Estimates for ideal, clean interfaces

estimated r2SCAN+rVV10 run on I4/mmm Mn₂Au(110)/Fd-3m ZnCr₂O₄(100) (remark: this method failed a lab check: work of separation) finished: ideal work of separation = 2.31 J m⁻²
estimated r2SCAN+rVV10 run on Fm-3m TiN(100) on Fm-3m Ca(111) finished: ideal work of separation = 1.06 J m⁻²
estimated r2SCAN+rVV10 run on Pm-3n Mo3Ge(100) on I-4 Cu2ZnSnSe4(100) (remark: this method failed a lab check: work of separation) finished: ideal work of separation = 2.6 J m⁻²
estimated r2SCAN+rVV10 run on Pm-3m SmRh(110)/R-3m Pt₃Te₄(0001) finished: ideal work of separation = 1.76 J m⁻²
estimated r2SCAN+rVV10 run on P4/mmm NbIr(110) on I4/mmm TiGa3(101) finished: ideal work of separation = 3.91 J m⁻²
estimated r2SCAN+rVV10 run on P6₃/mmc Ti(10-10)/R-3m Sr₂NI(10-14) (remark: this method failed a lab check: work of separation) finished: ideal work of separation = 1.83 J m⁻²
estimated r2SCAN+rVV10 run on Fm-3m NbC(100)/Fm-3m ScSb(100) finished: ideal work of separation = 0.86 J m⁻²
estimated r2SCAN+rVV10 run on CoAl(110) on a Sc-terminated ScB₂(11−21) substrate (remark: this method has passed no lab check, and failed one on pairs that react) finished: ideal work of separation = 2.33 J m⁻²
estimated r2SCAN+rVV10 run on F-43m AlSb(110)/I4/mmm Th₂N₂Te(103) finished: ideal work of separation = 0.96 J m⁻²
estimated r2SCAN+rVV10 run on Fd-3m ZrW₂(110)/Pm-3m HoTl(110) finished: ideal work of separation = 3.48 J m⁻²
estimated r2SCAN+rVV10 run on RuAl(110) on a MgB₂(10−11) substrate (remark: this method has passed no lab check, and failed one on pairs that react) finished: ideal work of separation = 3.57 J m⁻²
estimated r2SCAN+rVV10 run on Pnma NiSi(011)/P4/mbm Nb₃Si₂(110) finished: ideal work of separation = 3.92 J m⁻²